ML estimates for known or invented materials (not calculations):

[ML-DFT (r2SCAN)] PdCs2F6 (Fm-3m): ε(0) = 4.54
[ML-r²SCAN and r²SCAN+rVV10] Sr4Te3S (R3m): ε(0) = 6.7